crystal  symmetry  case  functional  remark  result
La2AuPdP2  P-6m2  -  ML-r2SCAN  -  ωp 2.56 eV
elemental gallium  Fm-3m  dilute-limit Sb incorporation  ML-r2SCAN  -  E_sol relative to the pure solute element 0.86 eV
Ti2Zr3Ge5  Pnma  -  ML-r2SCAN  -  modulus of elasticity in shear 74 GPa
AgIn3As2Te2  Ama2  -  ML-r2SCANh  without LO-TO splitting  highest-frequency Γ mode without LO–TO splitting 214 cm-1
Ti2N on a 3C-SiC (001) substrate  -  -  ML-r2SCAN with HSE06 band edges  this method failed a lab check  n-type barrier height 0.37 eV
Li2BeSnS4  I-42m  Mg substituting for Li  ML-r2SCAN with HSE06 band edges  further charges may be stable  transition level ε(+1/0) measured from the VBM 2.72 eV
TiAl(101) on PtCoO2(11−20) (delafossite structure)  -  -  ML-r2SCAN+rVV10  this method failed a lab check  interfacial cleavage energy 4.18 J/m²
CrCu3  Pm-3m  -  ML-r2SCAN  -  predicted Eg 0.00 eV
Sr2CuAgAs2  P-6m2  (11-20) surface  an ML model of the study of adsorption in HSE06 (starting from r2SCAN+rVV10's structures)  -  oxygen adsorption energy calculated with the HSE06 hybrid functional 0.25 eV
CuMgS2  I4/m  -  ML-r2SCAN+rVV10  -  predicted Eg 0.00 eV
InTl2I3  I4/mmm  -  ML-r2SCAN+rVV10  -  electron effective mass 0.29 m0
amorphous Sb44Zr27B16P13 oxide  -  -  ML-r2SCAN+rVV10  a learned potential made the glass  volumetric mass density 4.72 g/cc